ML estimates for materials that may not exist

formula; space group; system; theory; remark; transition level above valence band (0/-1) [eV]
CaZn2S3; Cc; S(Ca) defect; ML-DD-RSH-CAM; further charges may be stable; 2.37
chalcopyrite-type BeSiP2; -; P(Si) defect; ML-r2SCAN with HSE06 band edges; further charges may be stable; 2.00
YZrH3F3; Pbcn; Y(i) defect; ML-r2SCAN with HSE06 band edges; further charges may be stable; 1.37
Ca2Mg2GeSi; P4mm; Cu(Mg) defect; ML-r2SCAN with HSE06 band edges; further charges may be stable; 0.00
BaAuSF; Cmme; K on Ba's site; ML-DD-RSH-CAM; further charges may be stable; 0.06
MgWTeO6; P21212; Si(O) defect; ML-hybrid DFT (HSE06); further charges may be stable; 3.13
BeGeSbP; Cc; C on Sb's site; ML-hybrid DFT (HSE06); further charges may be stable; 0.01
RbCuSiS3; C2/m; S(Rb) defect; ML-r2SCAN+rVV10 with HSE06 band edges; further charges may be stable; 0.92
KLiWO4·H2O; Pbca; interstitial O; ML-r2SCAN with HSE06 band edges; further charges may be stable; 3.47
Ag2BeSnS4; I-4; Ni(Sn) defect; ML-r2SCAN with HSE06 band edges; further charges may be stable; 0.81
Sm2Ti2O5S2; I4/mmm; Mg on Sm's site; ML-DD-RSH-CAM; "further charges may be stable; 4f levels left out"; 0.25
Ba3MgNb2O9; P-3m1; Li on Mg's site; ML-r2SCAN with HSE06 band edges; further charges may be stable; 0.68
CdIn4Sb4Se; R3m; Ge(Sb) defect; ML-r2SCAN+rVV10 with HSE06 band edges; further charges may be stable; 0.01
Ag3NSeO3; R3c; C(N) defect; ML-hybrid DFT (HSE06); further charges may be stable; 1.15
ErCuSe2; P3m1; Mg(Er) defect; ML-hybrid DFT (HSE06); "further charges may be stable; 4f levels left out"; 0.03
Mg2TaN3; C2/m; Ti on Ta's site; ML-hybrid DFT (HSE06); further charges may be stable; 0.00